SrSnF7 (P21/m, #11) was studied in ML-r2SCAN shifted to the HSE06 gap, where its direct absorption onset at α = 1 μm⁻¹ equals 4.0 eV.